crystal, space group, case, method, remark, result
Al3W13, Amm2, (010) surface, ML-r2SCAN meta-GGA, -, surface energy 3.08 J/m2
MoB on AlP(001), -, -, ML-r2SCAN meta-GGA, -, interface energy 1.92 J/m²
Mn10Co36Si3P17, P4mm, (113) surface, ML-r2SCAN meta-GGA, -, adsorption energy of O by r2SCAN -0.72 eV
ordered Mg0.125Cd0.875Te, No. 216, "lithium substituting for cadmium, in the growth limit that most favours this defect", ML-r2SCAN+rVV10 with HSE06 band edges, further charges may be stable, formation energy with Fermi level in mid gap 0.20 eV
calcium copper zinc arsenide (Ca3Cu2Zn2As4), No. 164, lithium substituting for zinc, ML-r2SCAN with HSE06 band edges, further charges may be stable, transition level above valence band (0/-1) 0.01 eV
amorphous Nb0.6Al0.4O2.1/3C-SiC, -, -, ML-r2SCAN with hybrid band edges, a learned potential made the glass; this method failed a lab check, electron barrier 1.04 eV
BaHfN2, P4/nmm, C on N's site, ML-r2SCAN with HSE06 band edges, further charges may be stable, transition level above valence band (+1/0) 0.41 eV
F1 Gd1 Mo1 O4, No. 12, -, ML-r2SCAN and HSE06, -, static permittivity 8.1
amorphous P48Al39Ni13 oxynitride with 32% N, -, -, ML-r2SCAN meta-GGA, a learned potential made the glass, static dielectric constant 7.47
Cs6 Po2 Se1, No. 71, -, ML-r2SCAN and r2SCAN+rVV10, -, electronic permittivity 3.75
C12H32Br2O20P4Pb6, No. 2, -, ML-r2SCAN+rVV10, -, mean electron mass 2.00 m_e
Cu1 La3 Se7 Si1, No. 173, "copper on the lanthanum site, in the growth limit that most favours this defect", ML-r2SCAN+rVV10 with HSE06 band edges, further charges may be stable, formation energy with Fermi level in mid gap 1.05 eV
BaYAl intermetallic, No. 107, -, ML-r2SCAN meta-GGA, -, shear modulus 18.1 GPa
Bi3 C2 O1 P3, No. 8, (20-1) slab, ML-RPBE, -, adsorption energy of C by RPBE 3.88 eV
sodium aluminum oxide (Na3AlO3), No. 12, (11-1) slab, ML-r2SCAN meta-GGA, -, ionization energy 4.01 eV
La2Zn7Ga intermetallic, No. 115, -, ML-r2SCAN meta-GGA, -, shear modulus 36.7 GPa
S3 Se1, No. 15, (11-1) slab, ML-r2SCAN meta-GGA, -, ionization energy 5.80 eV
actinium tin telluride (Ac2SnTe4), No. 12, (100) slab, ML-r2SCAN meta-GGA, -, ionization energy 4.98 eV
InAs0.5625P0.4375/Hg0.625Cd0.375S heterostructure on In0.125Ga0.875As(001), -, -, ML-HSE06 + SOC, this method failed a lab check, hole barrier from the first layer into the second 0.75 eV
β-Al0.75Ga1.25O3/β-Al0.5In0.25Ga1.25O3 heterostructure on β-Ga2O3(−201), -, -, an ML model of a dielectric-dependent hybrid + SOC, this method failed a lab check, electron barrier from the first layer into the second -0.30 eV
Pt(H) alloy at 550 K, -, -, ML-r2SCAN meta-GGA, -, free energy of segregation to grain boundaries -0.14 eV
barium vanadium oxide (Ba2V3O8), No. 32, -, ML-r2SCAN meta-GGA, -, electronic permittivity by r2SCAN 4.38
Fm-3m KBr(110) on P3221 SiO2(01-11), -, -, ML-r2SCAN+rVV10, this method failed a lab check, work of separation 0.67 J/m²
SnBi on amorphous HfO2, -, -, ML-r2SCAN meta-GGA, a learned potential made the glass, unrelaxed work of separation 0.26 J/m²